Surrogate-model predictions

wurtzite AlN [P63mc], Be on Al's site next to interstitial Be by surrogate HSE06 → association energy (positive = bound) for Fermi level at the valence band maximum 1.27 eV
HfZrO4 [Pc], interstitial Cr next to interstitial Cu, an ordered alloy by ML-predicted HSE06 → association energy (positive = bound) for Crᵢ⁻ + Cuᵢ⁻ -> (Crᵢ–Cuᵢ)²⁻ 0.58 eV
rutile germania [P4₂/mnm], nearest-neighbor C_O–Se_O pair by ML-predicted HSE06 → association energy (positive = bound) for Fermi level at the valence band maximum -0.95 eV
IGZO [P2/m], nearest-neighbor Hf_Zn–Hᵢ pair, ordered alloy by ML-estimated HSE06 → association energy (positive = bound) for Hf_Zn²⁺ + Hᵢ⁺ -> (Hf_Zn–Hᵢ)³⁺ -0.48 eV